Properties predicted by machine learning for real and hypothetical materials.

At the ML-r2SCAN+U+rVV10 shifted to the HSE06 gap level, monoclinic CeNiCl6 (C2) shows an index of refraction at 589 nm of 2.14.